## interface of KTaO₃ with Ba₀.₅Sr₀.₅TiO₃, pseudomorphic on KNbO₃(001)
an ML model of a dielectric-dependent hybrid with spin–orbit coupling results
remark: this method failed a lab check
valence band discontinuity ΔEv (positive if higher in the first layer): -0.41 eV

## MoNi₄/InP(001)
ML-r2SCAN results
interfacial energy per unit area (γ_int): -0.01 J/m2

## MnTe(0001) (P6₃/mmc)/InSb(110) (F4̄3m) junction
ML-r2SCAN+rVV10 with HSE06 band edges results
valence band discontinuity ΔEv (positive if higher in the film): -0.19 eV

## 64.8SiO₂–13.6La₂O₃–21.6SrO glass (mol%)
ML-r2SCAN results
remark: a learned potential made the glass
energy of formation per atom: -3.23 eV/atom